Learned estimates of DFT results (not first-principles results)

Crystal; Symmetry; Functional; Electron effective mass [m_e]
Se15H10BBrF2Al2; #2; ML-r2SCAN+rVV10; 1.61
Cd2MnTe2F2; #115; ML-DFT-r2SCAN; 0.237